Rough figures, taken from calculations and perturbed at random

When migration of the Ni interstitial in zinc blende gallium(III) arsenide in F4̄3m, No. 216 (q = +1, unpaired electrons: 1) is calculated with approximate r²SCAN, the 3D migration energy barrier Em is 0.19 eV.
When the N–C complex (N_O–C_O) in alpha-aluminum oxide is calculated with approximate HSE06, the double donor level (+2/+1) above Ev is 3.18 eV.
We ran approximate HSE06 on substitutional W on the Hf site in ordered Hf₀.₅Zr₀.₅O₂ in Pc, No. 7 (compositionally ordered alloy) and found that its donor level (+1/0) above Ev is 3.08 eV.
When the H–N complex (Hᵢ–N_O) in rock salt magnesia is calculated with approximate HSE06, the binding energy of the complex (N_O′ + Hᵢ′ -> (N_O–Hᵢ)′′, isolated defects minus complex) is -0.46 eV.
We ran approximate HSE06 on the Zn–O complex (Zn_Ga–O_N) in wurtzite gallium(III) nitride in P6₃mc, No. 186 and found that its binding energy of the complex (Fermi energy at the valence band edge, isolated defects minus complex) is 0.23 eV.
When the Mg–Al complex (Mg_Zn–Al_Ga) in IGZO (InGaZnO₄) in P2/m, No. 10 (compositionally ordered alloy) is calculated with approximate HSE06, the binding energy of the complex (neutral defects, isolated defects minus complex) is 0.37 eV.
When migration of the C interstitial in monoclinic hafnia in P2₁/c, No. 14 (q = -2) is calculated with approximate r²SCAN, the Em in the (1 0 0) plane is 2.03 eV.
When Si on C's site next to interstitial O in 4H-SiC in P63mc is calculated with approximate HSE06 (remark: the host may rearrange around Si_C–O_i(+4); Si_C–O_i(+4) may not be converged), the binding energy of the complex (Si_C• + Oᵢ• + 2 h⁺ -> (Si_C–Oᵢ)••••, isolated defects minus complex) is 3 eV.